compound	space group	case	theory	result
Zn₆Si	P2/c, monoclinic	-	ML-r²SCAN	visible transmittance T_vis at a film thickness of 10 nm 9.7 %
MgSnAs₂	I-42d, tetragonal	In substituting for Sn (In_Sn)	ML-r2SCAN, against HSE06's band edges	depth of the defect's deepest level from the nearer band edge 0.158 eV
ZnMn3Nb2O9	P3c1	-	ML-r2SCAN+U	characteristic Debye temperature Θ 468 K
SrCaMgP₂	Cmc2₁, orthorhombic	-	ML-r2SCAN+rVV10	maximum phonon wavenumber 391 1/cm